Estimated by a model fitted to DFT

estimated HSE predicts that Ag replacing Hf paired with vanadium in an interstitial position in monoclinic hafnium(IV) oxide (P21/c) has an association energy for neutral pair from neutral constituents (positive if bound) of 8.41 eV.